Surrogate-model predictions for materials that may not exist (not calculations)

When one magnesium and one tungsten atom with their lattice sites swapped in orthorhombic Mg3WN4 (space group Pmn21, No. 31) (charge: 0) is calculated with ML-r2SCAN meta-GGA, the site-exchange energy for two neighboring atoms is 5.0 eV.

We ran ML-r2SCAN meta-GGA on HfPb on amorphous HfO2 (remark: a learned potential made the glass; this method failed a lab check) and found that its effective gate work function φm,eff is 3.6 eV.

When RhPb/InP(001) is calculated with ML-r2SCAN meta-GGA, the interface energy is 0.3 J/m^2.

We ran ML-r2SCAN+U and HSE06 on triclinic MgCo2(PO4)2F2 (space group P1, No. 1) and found that its static dielectric constant is 11.

When tetragonal ZrTiGa (space group P4/nmm, No. 129) is calculated with ML-r2SCAN meta-GGA, the free-carrier plasma frequency is 3.5 eV.

When CaHgSiS4 (space group R-3m) is calculated with ML-r2SCAN+rVV10 (remark: without LO-TO splitting), the highest-frequency Γ mode without LO–TO splitting is 559 cm^-1.

When a (10-1)-oriented surface of monoclinic Y3CuO5 (space group P21/m, No. 11) is calculated with ML-r2SCAN+rVV10, the surface formation energy is 1.1 J/m^2.

When monoclinic Li3TaSe4 (space group C2/c, No. 15) is calculated with ML-r2SCAN+rVV10, the ΔHf is -1.2 eV/atom.